Approximate values: calculated results with some random noise added.

The approximate HSE06 result for the E_b (energy cost of separating the pair) for E_F at midgap of F on O's site next to a vacancy of O in α-SnO (P4/nmm) is about -0.36 eV.
Approximate r²SCAN+rVV10 | Imma BaAg2(011) on P63mc BeO(10-10) (remark: this method failed a lab check: work of separation) | work of separation | 0.9 J m⁻²
The approximate HSE06 E(interstitial in In0.5Ga0.5P bulk) − E(main interface site) for interstitial H at the In0.5Al0.5P/In0.5Ga0.5P(001) interface (1.55×10¹⁴ per cm²) is -0.04 eV.
The partitioning energy (bulk Ge minus bulk Si) for Sb in place of Ge or Si at the interface of Ge on Si(110) (1.59×10¹⁴ per cm²), according to approximate HSE06, is -0.10 eV.
System: a-HfSiO4 with a crystalline WC metal gate (remark: a learned potential made the glass); functional: approximate r²SCAN; rigid work of separation: about 0.62 J m⁻².
As for Sb_N at the AlN/GaN(0001) interface (0.71×10¹⁴ per cm²), the shift of the VBO and CBO (AlN − GaN) with approximate r²SCAN comes out at about -0.08 eV.
Method: approximate r²SCAN; property: transition level (4-/3-) above E_v; structure: Mg_{Al}–V_{La} in rhombohedral AlLaO3 (R-3c, #167); value: about -0.01 eV.
Within approximate r²SCAN+rVV10 with HSE06 band edges, the band offset CBM(Cu3AsS4) − CBM(ScVO4) for Pmn21 Cu3AsS4(110) on I41/amd ScVO4(110) comes to about 0.07 eV.
Approximate r²SCAN | Re in Ru at 800 K | segregation energy at the most favourable site | -0.11 eV
Using approximate r²SCAN, we find that the transition level (2-/0) above E_v for Sr_{Zr} in monoclinic O2Zr (P2_1/c, #14) (remark: the host may rearrange around Sr_Zr(0)) is about 0.28 eV.
The band offset VBM(4H-SiC) − VBM(Si0.8Al0.2O1.9) for amorphous Si0.8Al0.2O1.9 on 4H-SiC (remark: a learned potential made the glass), according to approximate r²SCAN with hybrid band edges, is 3.17 eV.
Applied to Ta_{Hf}–Y_{Zr} in ordered Hf0.5Zr0.5O2 (Pc, #7, an ordered alloy), approximate r²SCAN gives the E_b (energy cost of separating the pair) for Ta_{Hf}^{0} + Y_{Zr}^{-} → (Ta_{Hf}-Y_{Zr})^{-} as about 0.11 eV.
Result for As_{Si}–Si_{C} in 4H-CSi (remark: As_Si–Si_C can rearrange into a lower defect), approximate HSE06 level, metastable acceptor level (-/0) below E_c: 0.18 eV.
The entry for an orthorhombic BaCu2S2(001)/tetragonal InGaAs2(100) [zincblende (110)] junction records the approximate r²SCAN+rVV10 work of separation as 0.95 J m⁻².
